We used a machine-learned model to estimate what the named method would give for every value below; these are not calculations or measurements. Some random noise has been added.

Next is one Ag atom in an interstitial position where strontium (fcc) meets silicon (111) (remark: an idealized interface), where surrogate r2SCAN meta-GGA puts the segregation energy per dopant atom at -3.2 eV.
Within surrogate r2SCAN meta-GGA, the interface segregation energy (lowest-energy interface site minus semiconductor bulk site) for substitutional Be in the interfacial region of a-Tb2O3/silicon (100) (remark: an idealized interface; a learned potential made the glass) comes to about -1.9 eV.
The predicted minimum segregation energy (interface minus semiconductor interior, at the most favourable site) for the a-ScTaO4/silicon (100) interface with an interstitial Mo atom (remark: an idealized interface; a learned potential made the glass), using surrogate r2SCAN meta-GGA, is 0.0 eV.
Entry for Mn at an interstitial site at the interface of germanium (111) with an overlayer of nickel disilicide (remark: an idealized interface): surrogate r2SCAN meta-GGA segregation energy (best interface site versus semiconductor bulk, negative values favour pile-up) = about -3.3 eV.
In surrogate r2SCAN meta-GGA, the dopant segregation energy (best interface site relative to the semiconductor interior, negative if the interface is preferred) associated with the ScRh/SiGe (110) interface with substitutional Sb on the Si site (remark: an idealized interface) is -0.67 eV.
Question: For the Na interstitial at the buried interface of tantalum-covered silicon (110) (remark: an idealized interface), what is the segregation energy (final minus initial energy as the dopant leaves the semiconductor interior for the best interface site) in surrogate r2SCAN meta-GGA? Answer: -1.5 eV.
Result for a single C atom replacing Si at the boundary between silicon (100) and a film of yttrium antimonide (remark: an idealized interface), surrogate r2SCAN meta-GGA level, segregation energy: -0.4 eV.
Within the surrogate r2SCAN meta-GGA approximation, the interface segregation energy for interstitial Ti at an interface site in the tungsten diphosphide (relaxed from COD 1537273)/silicon (111) stack (remark: an idealized interface) takes the value -2.0 eV.
Using surrogate r2SCAN meta-GGA, we find that the dopant segregation energy (best interface site relative to the semiconductor interior, negative if the interface is preferred) for the Mo_i defect at the boundary between silicon (100) and a film of Re2P (relaxed from COD 9009204) (remark: an idealized interface) is -3.02 eV.
As for the P-on-Si substitution at the interface of silicon (110) with an overlayer of copper (fcc) (remark: an idealized interface), the bulk-to-interface transfer energy (dopant energy at the best interface site minus that in the semiconductor) with surrogate r2SCAN meta-GGA comes out at -0.8 eV.
